Source of all values: a machine-learned model estimating the named method's output, not calculations or measurements. Some random noise has been added.

In the estimated r2SCAN+rVV10 description of baddeleyite-structured ZrO2(-111) coated with Re(0001), with 7.5e14 O atoms per square centimetre at the boundary (remark: this method failed a lab check: a work of adhesion's change between two substrates), the relaxed work of adhesion is about 0.8 J m-2.
The estimated r2SCAN meta-GGA number for the best-site segregation energy of B substituting for Ge located at the Ge(100)/LaSi2 boundary (remark: an idealized interface) is -0.6 eV.
Method: estimated HSE06 hybrid DFT; property: E_bind for neutral pair from neutral constituents (positive if bound); structure: a Zn vacancy paired with Mn on the Zn site (V(Zn)–Mn(Zn)) in wurtzite zinc(II) oxide (P63mc); value: 3.5 eV.
The interfacial segregation energy (energy at the preferred interface site, taking the semiconductor interior as zero) that estimated r2SCAN meta-GGA assigns to the Zn_i defect at the junction of Ca and Si(100) (remark: an idealized interface) is -1.93 eV.
With exchange and correlation described by estimated r2SCAN meta-GGA, the segregation energy for the V3Rh/Ge(111) heterointerface hosting the Ga_Ge substitutional defect (remark: an idealized interface) is -0.3 eV.
The estimated HSE06 hybrid DFT prediction for the binding energy (positive if they attract) (between neutral defects) of Zn on Si's site next to interstitial Na in diamond cubic Si (Fd-3m) is about 1.70 eV.
In the estimated HSE06 hybrid DFT description of a vacant site bordered by one N and one Ge in substitutional positions in diamond cubic Si (Fd-3m) (remark: all defects neutral), the total cluster binding energy is 2.80 eV.
System: the Cl-La pair (ClO–LaSc) in cubic Sc$_2$O$_3$ (Ia-3); functional: estimated HSE06 hybrid DFT; binding energy for neutral pair from neutral constituents (positive if bound): about 0.68 eV.
Question: For the complex formed by a Hf-for-In substitution and an interstitial vanadium atom in cubic In₂O₃, what is the binding energy (positive if they attract) (between neutral defects) in estimated HSE06 hybrid DFT? Answer: -0.4 eV.
With estimated HSE06 hybrid DFT, the neutral-interstitial binding energy for the defect in diamond-cubic Ge made by adding a single Fe interstitial to the vacancy-dopant cluster As4V is 2.79 eV.
For the work of separation after relaxation for the Ni(001)/rutile-structured TiO2(110) interface with Cl at a dose of 6.5e14 cm^-2 (remark: not checked against measurements), the estimated r2SCAN meta-GGA value is about 0.1 J m-2.
In this work, the relaxed work of separation (impurity left on the energetically preferred surface) for an interface holding 11.2 B atoms per square nanometre between Cr(110) and NaF(001) (remark: this method failed a lab check: a work of adhesion's change between two substrates) at the estimated r2SCAN+rVV10 level is 0.79 J m-2.
Our estimated HSE06 hybrid DFT estimate of the pair binding energy for neutral defects (positive if bound) for the Nb_Si–C_Si center in silicon is 1.4 eV.
[estimated HSE06 hybrid DFT] The complex binding energy (neutral defects, energy cost of separating the pair) for the vacancy–antimony complex (Va_As–Sb_Ga) in CuAu-I ordered InGaAs₂ (P-4m2, #115, alloy in an ordered configuration) is 2.0 eV.
Note on interstitial vanadium at the interface of Si(100) with an overlayer of Ge0.1Si0.9O2 (remark: an idealized interface; a learned potential made the glass): minimum segregation energy (interface minus semiconductor interior, at the most favourable site) with estimated r2SCAN meta-GGA is about -0.26 eV.
In this work, the binding energy E_b (energy released on pairing) for neutral defects for the Br(Si)–N(Si) pair in diamond cubic silicon at the estimated HSE06 hybrid DFT level is 3.5 eV.
In this work, the relaxed separation work for an overlayer of Zn(0001) on Ta2C(01-12) with Cl at a coverage of 0.13 ML at the buried interface (remark: this method has passed no lab check, and failed one on pairs that react) at the estimated r2SCAN+rVV10 level is about 2.0 J m-2.
